Values estimated by a neural network for real and hypothetical materials (not calculations).

ML-r2SCAN meta-GGA run on NdZr5Ru6 (Cmmm) finished: visible light transmittance of a 10 nm film = 22.4 %